Estimates for ideal, clean interfaces

ML-r2SCAN+rVV10 run on Pm-3m VIr3(100) on Pm-3m Cu3Au(100) finished: ideal work of separation = 5.61 J m-2
ML-r2SCAN+rVV10 run on P63/mmc Be(0001) on I4/mmm Gd2BiO2(001) finished: ideal work of separation = 2.38 J m-2
ML-r2SCAN+rVV10 run on I4/mmm WSi2(101)/P-6m2 LiPd(10-11) finished: ideal work of separation = 2.86 J m-2
ML-r2SCAN+rVV10 run on Pm-3n Nb3Au(100)/P2_12_12 Pd7Se4(010) finished: ideal work of separation = 3.97 J m-2
ML-r2SCAN+rVV10 run on P4/mmm FeNi(100) on Cmcm BaZnOS(110) (remark: this method failed a lab check: work of separation) finished: ideal work of separation = 1.92 J m-2
ML-r2SCAN+rVV10 run on Im-3m Nb(100) on P6422 TaSi2(10-10) finished: ideal work of separation = 4.83 J m-2
ML-r2SCAN+rVV10 run on C2/m TaTe2(20-1)/P3_121 GeO2(01-11) (remark: this method failed a lab check: work of separation) finished: ideal work of separation = 0.67 J m-2
ML-r2SCAN+rVV10 run on Cmcm ZrSi2(001)/I4/mmm BaO2(001) (remark: this method failed a lab check: work of separation) finished: ideal work of separation = 1.37 J m-2